{"formula": "Cu2Sb2NOF16", "sg": "#1", "xc": "ML-r2SCAN+U", "m_h* [m_0]": 21.8}
{"formula": "C9H13NOS2", "sg": "#11", "xc": "ML-r2SCAN+rVV10", "m_h* [m_0]": 6.3}
{"formula": "PmNaO2", "sg": "#141", "xc": "ML-DFT-r2SCAN", "m_h* [m_0]": 1.43}
{"formula": "Nd4H4Li2O6", "sg": "#9", "xc": "ML-r2SCAN+rVV10", "m_h* [m_0]": 2.57}